Estimates, from a fitted model

For each compound: ML-estimated band gap [eV]; ML-estimated formation enthalpy [eV atom⁻¹]
LiVS3 = 1.04 -1.03
SrSe2 = 1.76 -1.54
La1.1Ti0.9O2.28N0.66 = 2.44 -3.18
Fe2Te3O8 = 2.68 -1.30
Bi0.23Sb1.77Te3 (R-3m) = 0.21 -0.13
SrSc6Ga2Te4S9 = 1.47 -1.71
AlCr(SbO4)2 = 2.97 -2.14
SiH4 = 9.61 0.03